Estimates for ideal, clean interfaces

WN(10-12) on ZnFe2O4(100) was studied in ML-estimated r2SCAN+rVV10 (remark: this method failed a lab check: work of separation), where its work per unit area to separate the interface into two free surfaces equals 3.54 J/m².

Nb3B4(101) on hexagonal Co(10-10) was studied in ML-estimated r2SCAN+rVV10, where its work per unit area to separate the interface into two free surfaces equals 4.14 J/m².